Values estimated by a neural network (not first-principles results)

Compound	Space group	System	Theory	Remark	Transition level above valence band (0/-1) [eV]
BiHSe2O6	Cc	N_O defect	ML-HSE	further charges may be stable	1.38
HfSrAsN	P4/nmm	Sr_N defect	ML-HSE	further charges may be stable	0.93
Na2CdSnS4	Pmn21	Na vacancy	ML-r2SCAN with HSE06 band edges	further charges may be stable	0.91
niobium vanadium oxide Nb3VO10	P-4	H_i defect	ML-DD-RSH-CAM	further charges may be stable	3.80
copper zinc aluminum telluride CuZn2AlTe4	I-42m	Zr_Al defect	ML-HSE	further charges may be stable	1.71
CaSr2As2	P-3m1	interstitial As	ML-r2SCAN+rVV10 with HSE06 band edges	further charges may be stable	0.80
ZnP4 (zinc tetraphosphide)	P-1	Ge_P defect	ML-r2SCAN with HSE06 band edges	further charges may be stable	0.00
calcium magnesium arsenide Ca2MgAs2	Cmc21	Li_Mg defect	ML-HSE	further charges may be stable	0.03